Within ML-RPBE, the (01-12) surface of ZnMn3Nb2O9 (P3c1) is found to have an adsorption energy of S by RPBE of -0.1 eV. Within ML-r2SCAN, an InOs gate electrode on a-HfO₂ (remark: a learned potential made the glass; this method failed a lab check) is found to have an effective work function of 3.9 eV. Within ML-r2SCAN, YHo₃Ge₃AsPd₇ (P4/m, #83) (remark: 4f levels left out) is found to have a predicted band gap of 0.0 eV. Within ML-r²SCAN+rVV10, P/Be site exchange in BeZn₂P₂ (P4₂/nmc, #137) (charge: 0) is found to have an energy to exchange two nearby atoms of 3.1 eV.